Output of a DFT surrogate for materials that may not exist (not first-principles results):

According to ML-r2SCAN, orthorhombic Y3Ir (Pnma) has a phonon-limited resistivity at 300 K of 170 μΩ cm.
At the ML-r2SCAN+rVV10 level, rhombohedral BaGeF6(10-10) covered by cubic Cu(110) (remark: this method failed a lab check) shows a work of separation of 0.39 J/m².
At the ML-HSE06 level, a substitutional Te impurity at the P site (Te_P) in rhombohedral RhSbP (R-3) (remark: further charges may be stable) shows a transition level above valence band (0/-1) of 0.64 eV.
According to ML-r2SCAN+rVV10 with HSE06 band edges, orthorhombic MgTi2O5(110)/cubic LiCl(100) has a valence offset (film less substrate) of -0.08 eV.